Surrogate-model predictions for materials that may not exist:

ML-r2SCAN+rVV10 with HSE06 band edges gives the monoclinic Nb6C5(021)/cubic CeO2(110) interface (remark: this method failed a lab check) an electron barrier of 0.74 eV.

ML-r2SCAN+rVV10 gives monolayer PdSe2 on a CoSi2(110) electrode a unrelaxed work of separation of 2.53 J/m².

ML-r2SCAN+rVV10 gives triclinic ScBr6 (P-1) a hole mass of 2.93 m_e.

ML-r2SCAN+rVV10, quasi-harmonic to first order gives Zr2AlSe (P63/mmc) a mean linear thermal expansion at 300 K by r2SCAN of 8.6 10⁻⁶/K.